crystal  space group  theory  estimated band gap [eV]
Ni10Sc2P3  Amm2, No. 38  ML-HSE  0.00
Ba2TiGe3PdO11  P-1  ML-GW (G0W0 from r²SCAN)  3.88